crystal & symmetry & method & formation energy per atom [eV per atom] \\
\hline
Ti$_5$Mo$_2$Zn$_2$C$_6$ & R3m & ML-r²SCAN & -0.66 \\
GeMg2C2 & P-3m1 & ML-r²SCAN & 0.16 \\